1. CrI6Ti (C2/c, #15): ML-r²SCAN+U+rVV10 average volume per atom 35.7 Å^3/atom
2. CdMnO3 (R-3c, #167): ML-r²SCAN+U average volume per atom 10.4 Å^3/atom